Rough figures, taken from calculations and perturbed at random

When a complex of Al at a Hf site and a S atom occupying an O site in monoclinic HfO2 is calculated with approximate HSE06 (remark: a level of Al_Hf–S_O may be missing), the binding energy of the pair in charge state +3 is 4.36 eV.